Estimates, from a fitted model

For each compound: ML-estimated energy gap [electronvolts]; ML-estimated fusion temperature [K]; ML-estimated formation enthalpy [eV/atom]; ML-estimated average atomic volume [Å³]
YBiSiS4 1.89 1300 -1.2 24
Cu<sub>3</sub>As<sub>0.54</sub>Sb<sub>0.46</sub>S<sub>4</sub> 1.05 950 -0.26 19.0
CsLaHgS3 3.15 1300 -1.5 30
Cs<sub>2</sub>KInCl<sub>6</sub> 4.83 990 -2.0 32
SbTe0.5Gd0.5Rh 0.39 1600 -0.9 22
Si3SnTe4 0.89 830 -0.19 29
TlNb3Te1.9S0.1O12 3.26 1300 -2.1 14.8
BaLi4(BO3)2 6.37 1300 -2.7 10.7
Cs2TcI6 [P21/c] 1.38 860 -1.0 42
Pt<sub>0.97</sub>O<sub>0.2</sub>S<sub>1.8</sub> 0.94 1200 -0.35 18.4
La<sub>0.08</sub>Yb<sub>0.92</sub>Re<sub>3</sub>O<sub>12</sub> 3.08 1200 -2.1 16.3
Lu<sub>2</sub>PdO<sub>4</sub> 1.27 2100 -2.9 12.6
tetragonal ZnAl<sub>2</sub>H<sub>8</sub> [No. 110] 5.46 420 -0.02 12.1
B<sub>2</sub>Se<sub>3</sub> 2.29 760 -0.23 22
Rb<sub>4</sub>CdIr<sub>2</sub>Cl<sub>12</sub> 2.34 830 -1.5 27
KNaAlClO<sub>5</sub> 6.75 900 -1.7 13.9
NdTiAgO<sub>4</sub> 3.07 1600 -2.8 13.1
BiOBr0.9I0.1 2.29 880 -1.2 21
In<sub>0.03</sub>Ga<sub>0.97</sub>As<sub>0.1</sub>P<sub>0.9</sub> 2.17 1500 -0.50 21
HoScS3 2.13 1700 -2.3 21
Rb<sub>2</sub>Pt<sub>3</sub>S<sub>3</sub>O<sub>10</sub> 2.77 860 -1.3 16.6
BiC<sub>3</sub>IO<sub>4</sub> 2.56 760 -0.8 18.9
GaAs<sub>0.98</sub>Bi<sub>0.02</sub> 1.22 1400 -0.39 23
Bi3BSeO9 3.06 1100 -1.4 14.0
Yb<sub>2</sub>Y<sub>2</sub>Ta<sub>4</sub>N<sub>2</sub>O<sub>13</sub> 2.85 2100 -3.2 12.2
Na<sub>4</sub>Hf<sub>2</sub>Si<sub>3</sub>Se<sub>12</sub> 2.08 1100 -1.1 26
CsRb2Li12Fe2Cl19 3.50 730 -2.0 22
Tl<sub>1.8</sub>In<sub>0.2</sub>GeTe<sub>3</sub> 0.59 750 -0.27 32
trigonal Rb<sub>3</sub>Li(WO<sub>4</sub>)<sub>2</sub> [No. 164] 5.57 1100 -2.3 18.6
Lu<sub>0.34</sub>Tb<sub>0.66</sub>VO<sub>4</sub> 3.56 2000 -3.2 13.4
Ti0.94Bi0.06O2 3.14 1900 -3.2 11.0
In<sub>0.94</sub>Pr<sub>0.06</sub>AgS<sub>2</sub> 2.01 1200 -0.56 24